ML estimates.

ML-DFT (r2SCAN) gives monoclinic Sr3Ca7Al4 (C2/m, No. 12) an atomic volume of 34.9 A^3/atom. ML-r²SCAN+rVV10 predicts that monoclinic Na3LaPu2Se6 (C2/m, No. 12) has an atomic volume of 27.2 A^3/atom.